Estimates, from a fitted model

# ML-estimated bandgap [eV]; ML-estimated static relative permittivity; ML-estimated melting point T_m [K]; ML-estimated Debye temperature [kelvins]
Bi2Se0.3S2.7: 0.99 85 1000 189
S₀.₃O₀.₇: 4.14 4.51 220 201
Ba₃K₂B₁₆O₂₈: 4.47 6.4 1100 413
Al₀.₉₈Sb₁.₀₂O₀.₀₃: 1.42 12.5 1200 285
Ru₂RbCu₃O₆: 0.60 12.6 1300 288
Al3Ge7K3Se20: 2.40 10.3 930 196
AgAlCd₂Se₄: 1.86 9.1 1300 193
MgAg₂Sn₀.₈Ge₀.₂Se₄: 1.57 9.4 1100 182